A fitted model's guesses for possibly hypothetical materials

[ML-r2SCAN+rVV10 shifted to the HSE06 gap] C2H6NaO6P (space group P2_1/c, #14): birefringence at 589 nm = 0.085
[ML-r2SCAN+rVV10] BTe (space group R-3m, #166), at a temperature of 300 K: percentage contribution of four-phonon processes to the scattering of heat-carrying phonons = 4.18
[ML-DFT (r2SCAN)] V2ThCaO8 (space group I-4, #82): centroid of the phonon DOS = 377 cm⁻¹
[ML-r2SCAN shifted to the HSE06 gap] SrLa3Bi3S12 (space group P21): c-axis refractive index at 589 nm = 3.29